Properties predicted by machine learning for real and hypothetical materials (not first-principles results):

With ML-RPBE, we obtain for AlLa3O5 (1 1 0) (P4/mmm) an adsorption energy of H by RPBE of -0.7 eV.
With ML-BEEF-vdW, on RPBE's structures, we obtain for TlAgF7 (1 0 0) (P2_1/c) an adsorption energy of H by BEEF-vdW of -1.6 eV.
With ML-RPBE, we obtain for W2Ta2Na3KO12 (11-20) (R-3m) an adsorption energy of Cl by RPBE of -1.9 eV.
Calculations on Bi2CaTe4 (0001) (R-3m) with ML-r2SCAN yield an adsorption energy of SH by r2SCAN of 1.3 eV.
Calculations on the (111) surface of La2CaSi2 (P4/mbm) with an ML model of the study of adsorption in HSE06+D4 (starting from r2SCAN's structures) yield an adsorption energy of Cl by HSE06+D4 of -3.1 eV.
Calculations on Cu6Ru (1 1 1) (Fm-3m) with ML-RPBE yield an adsorption energy of S by RPBE of -1.4 eV.
With an ML model of the study of adsorption in HSE06 (starting from r2SCAN's structures), we obtain for the (101) surface of Sr5Ca5Ge6 (C2/m) an adsorption energy of OH by HSE06 of -2.1 eV.
With ML-RPBE, we obtain for HgPd8K3 (0 1 0) (Cm) an adsorption energy of H by RPBE of -0.6 eV.
Calculations on VGaO3 (10-11) (R-3) with ML-r2SCAN yield an adsorption energy of OH by r2SCAN of -0.8 eV.
Calculations on PdYNaO4 (0 0 1) (Amm2) with ML-r2SCAN yield an adsorption energy of COOH by r2SCAN of -1.0 eV.
With an ML model of the study of adsorption in HSE06+D4 (starting from r2SCAN's structures), we obtain for Ga10Al5La3O26 (1 2 1) (P2_1/m) an adsorption energy of OH by HSE06+D4 of -0.8 eV.
With an ML model of the study of adsorption in HSE06 (starting from r2SCAN's structures), we obtain for CdCaSi2P4 (1 1 0) (I-4) an adsorption energy of S by HSE06 of -1.0 eV.
Calculations on the (001) surface of ZnAlMoS4 (Pm) with an ML model of the study of adsorption in HSE06+D4 (starting from r2SCAN's structures) yield an adsorption energy of CO by HSE06+D4 of -0.6 eV.
Calculations on CrDyS3 (1 0 0) (Pnma) with ML-RPBE yield an adsorption energy of H by RPBE of 0.1 eV.
With ML-BEEF-vdW, on RPBE's structures, we obtain for Ru4ZrTa (0 0 1) (Amm2) an adsorption energy of H by BEEF-vdW of -0.7 eV.
Calculations on the (2-10) surface of Th2Co17Ge2C (P1) with ML-RPBE yield an adsorption energy of OOH by RPBE of 2.2 eV.
Calculations on AgCu4Sm (1 1 0) (F-43m) with ML-r2SCAN yield an adsorption energy of CH3 by r2SCAN of 0.2 eV.
With ML-RPBE, we obtain for Ir2RhMn (1 1 8) (I-4m2) an adsorption energy of O by RPBE of 0.2 eV.
With ML-RPBE, we obtain for CoAcC2 (1 0 0) (Amm2) an adsorption energy of C by RPBE of 2.7 eV.
Calculations on SrFe2S4O16 (5 1 -2) (Cm) with ML-r2SCAN yield an adsorption energy of H by r2SCAN of -0.9 eV.
With ML-r2SCAN, we obtain for GaTi4Ge7 (1 0 1) (I-4m2) an adsorption energy of H by r2SCAN of -0.3 eV.
With ML-RPBE, we obtain for GaNiCoGe2 (01-12) (P3m1) an adsorption energy of N by RPBE of 0.8 eV.
Calculations on Ga2O3 (01-12) (R-3c) with an ML model of the study of adsorption in HSE06+D4 (starting from r2SCAN's structures) yield an adsorption energy of H by HSE06+D4 of 0.1 eV.
Calculations on Sc5Ho4C5S (1 1 0) (I4/m) with an ML model of the study of adsorption in HSE06+D4 (starting from r2SCAN's structures) yield an adsorption energy of CO by HSE06+D4 of -3.1 eV.
With ML-RPBE, we obtain for Sn5Sr3Zn2 (1 1 0) (P4/mbm) an adsorption energy of N by RPBE of 0.6 eV.
With an ML model of the study of adsorption in HSE06 (starting from r2SCAN's structures), we obtain for the (010) surface of La2NiZrO6 (P21/c) an adsorption energy of CO by HSE06 of -0.6 eV.
With an ML model of the study of adsorption in HSE06+D4 (starting from r2SCAN+rVV10's structures), we obtain for Zr3NaC4 (0 2 1) (Cmmm) an adsorption energy of S by HSE06+D4 of -2.8 eV.
Calculations on the (001) surface of TiV4C (P4/nmm) with ML-RPBE yield an adsorption energy of O by RPBE of -2.5 eV.
With an ML model of the study of adsorption in HSE06+D4 (starting from r2SCAN's structures), we obtain for Co3Hf2O (10-12) (P6_3/mmc) an adsorption energy of F by HSE06+D4 of -2.6 eV.
Calculations on Zn4Mg6Cu (11-20) (P-6m2) with ML-RPBE yield an adsorption energy of OH by RPBE of -1.4 eV.
Calculations on SnAl32Ge15S16 (1 0 1) (P-4) with an ML model of the study of adsorption in HSE06+D4 (starting from r2SCAN's structures) yield an adsorption energy of NH3 by HSE06+D4 of -1.4 eV.
With ML-RPBE, we obtain for PdRhHfSc (1 1 0) (F-43m) an adsorption energy of H by RPBE of -0.6 eV.